Properties predicted by machine learning for possibly hypothetical materials (not first-principles results):

Bi2 O5 Zr1 (R-3c) | ML-r²SCAN (remark: without LO-TO splitting) | top zone-centre optical mode 681 cm⁻¹